Estimates, from a fitted model

Columns: ML-estimated Poisson's ratio; ML-estimated heat of formation [eV atom⁻¹]
K3OC6N6 is 0.35 -0.24
Zr3SiC2 (space group P63/mmc, #194) is 0.21 -1.01
Ho4HgO7 is 0.32 -3.34
NaMgAsO4 (space group P212121, #19) is 0.25 -2.25
Ti4As3 is 0.26 -0.99
SrAl2Er2O7 is 0.24 -3.66
Ni3Zn0.8Ca0.2B2 is 0.28 -0.34
TiV4InN4 is 0.26 -1.08
HfSi3PbO10 is 0.30 -2.82
CoH2O5Se is 0.30 -1.05
Fe0.95Mn0.05 is 0.29 0.02
Ni4Sb9.8Sn2.2 is 0.28 -0.20
TaNi4 is 0.32 -0.27
Rb0.75K0.25I is 0.30 -1.70
PrP3PbS10 is 0.27 -0.73
Sm3Zr2C3N2 (space group Fm-3m, #225) is 0.22 -1.18
Ta2SbSi is 0.28 -0.41
NdS2Si2 is 0.25 -1.23
CaCo2Ga3 (space group Cmcm, #63) is 0.25 -0.39